These calculated values have been blurred a little, so none is exact

| Compound | Symmetry | System | Method | Remark | Result |
|---|---|---|---|---|---|
| monoclinic ZrO2 | P21/c | Mg on Zr's site next to Si on Zr's site | approximate DFT-HSE06 | the host may rearrange around Mg_Zr–Si_Zr(0) | association energy (positive = bound) for Mg_Zr (q = 0) + Si_Zr (q = 0) → (Mg_Zr-Si_Zr) (q = 0) 0.56 eV |
| hexagonal La2O3 | P-3m1, no. 164 | vacancy on the O sublattice next to Ge incorporated on the La sublattice (V_O–Ge_La) | approximate DFT-HSE06 | - | association energy (positive = bound) for Ge_La (q = -1) + V_O (q = 0) → (Ge_La-V_O) (q = -1) 1.13 eV |
| rhombohedral LaAlO3 | R-3c | N on O's site next to a vacancy of Al | approximate DFT-HSE06 | - | association energy (positive = bound) for N_O (q = +3) + V_Al (q = -2) → (N_O-V_Al) (q = +1) 5.54 eV |
| ferroelectric orthorhombic HfO2 | - | vacancy on the O sublattice next to Si incorporated on the Hf sublattice (V_O–Si_Hf) | approximate DFT-HSE06 | - | association energy (positive = bound) for Si_Hf (q = 0) + V_O (q = 0) → (Si_Hf-V_O) (q = 0) 0.43 eV |